Estimates, from a fitted model

# ML-estimated elastic constant c44 [GPa]; ML-estimated volume per atom [Å³]; ML-estimated melting point [K]
Re3Te7Br7: 11 30.5 800
Se0.9Ta0.1: 12 26.2 740
PbNi0.25Nb0.75O3 (lead nickel niobium oxide): 51 13.38 1600
Yb0.92Ce0.08 intermetallic: 20 40.3 1000
Co0.3Ge0.7 (cobalt germanide): 70 14.63 1100
Fe0.97Ni0.03 intermetallic (space group Im-3m): 120 11.84 1700
AgCs3I4 (silver cesium iodide): 5.0 45.8 780
K2NaLuBr6: 8 33.0 940
Dy1.97La0.03Zr2O7 (dysprosium lanthanum zirconium oxide): 90 13.17 2500
Pr0.3Nd0.7: 16 34.3 1200
Ca3TiRuO7: 61 12.06 1900
Ni0.93Fe0.07O: 100 9.20 2000
Cr0.31Nb2.69 intermetallic: 23 17.52 2300
GeO: 43 15.04 1000
RbHgBr3: 9 34.9 610
Al2Ag4GeSe4S3: 17 22.9 1100